# Approximate values from a learned model for real and hypothetical materials

La4RhH8 [Pm-3m, No. 221] | ML-r²SCAN | electrical resistivity at 300 K: 38.1 μΩ cm
amorphous (WO3)0.919(Y2O3)0.081 | ML-r2SCAN+rVV10 (remark: a learned potential made the glass) | volumetric mass density: 5.44 g/cc